Machine-learning estimates, not calculations

Formula & Theory & Remark & Work of separation [J/m²] \\
\hline
film of ZrH$_{2}$ (101) (I4/mmm) on Sr$_{2}$Sn (001) (Pnma) & estimated r²SCAN+rVV10 & this method failed a lab check: work of separation & 1 \\
film of LaTe (100) (Fm$\bar{3}$m) on TiRu (100) (Pm$\bar{3}$m) & estimated r²SCAN+rVV10 & - & 2.6 \\
film of Co (10$\bar{1}$0) (P6$_{3}$/mmc) on ScAl$_{3}$ (110) (Pm$\bar{3}$m) & estimated r²SCAN+rVV10 & - & 4 \\
film of Mo$_{3}$Si (100) (Pm$\bar{3}$n) on Fe$_{2}$B (001) (I4/mcm) & estimated r²SCAN+rVV10 & - & 4.8 \\
film of Ca$_{3}$Ti$_{2}$O$_{7}$ (100) (Cmc2$_{1}$) on LaAlO$_{3}$ (01$\bar{1}$2) (R$\bar{3}$c) & estimated r²SCAN+rVV10 & - & 1.3 \\
film of NiSb$_{2}$ (101) (Pnnm) on MgV$_{2}$O$_{6}$ (001) (C2/m) & estimated r²SCAN+rVV10 & this method failed a lab check: work of separation & 0.4 \\
film of MgAg (100) (Pm$\bar{3}$m) on PrN (100) (Fm$\bar{3}$m) & estimated r²SCAN+rVV10 & this method failed a lab check: work of separation & 1.1 \\
Fd-3m SrPd2(110) on Pm-3m TmIn3(110) & estimated r²SCAN+rVV10 & - & 2.6 \\
film of Rh$_{2}$P (111) (Fm$\bar{3}$m) on ScPt (110) (Pm$\bar{3}$m) & estimated r²SCAN+rVV10 & - & 2.9 \\
Pca21 HfO2(100) on P-3m1 Er2O2Se(0001) & estimated r²SCAN+rVV10 & - & 1.4 \\
P63/mmc Tc(10-10) on Pnnm InS(010) & estimated r²SCAN+rVV10 & this method failed a lab check: work of separation & 2.9 \\
film of MoO$_{2}$ (100) (P4$_{2}$/mnm) on PdGa (100) (P2$_{1}$3) & estimated r²SCAN+rVV10 & - & 1 \\
film of Hf$_{2}$S (0001) (P6$_{3}$/mmc) on WSe$_{2}$ (0001) (P6$_{3}$/mmc) & estimated r²SCAN+rVV10 & this method failed a lab check: work of separation & 2 \\
film of CuScO$_{2}$ (11$\bar{2}$0) (P6$_{3}$/mmc) on MgAl$_{2}$O$_{4}$ (100) (Fd$\bar{3}$m) & estimated r²SCAN+rVV10 & - & 2.4 \\
film of MoO$_{2}$ (010) (P2$_{1}$/c) on GeS (100) (Pnma) & estimated r²SCAN+rVV10 & this method failed a lab check: work of separation & 0.3 \\
film of La$_{2}$Zr$_{2}$O$_{7}$ (110) (Fd$\bar{3}$m) on Bi$_{2}$S$_{3}$ (100) (Pnma) & estimated r²SCAN+rVV10 & - & 0.6 \\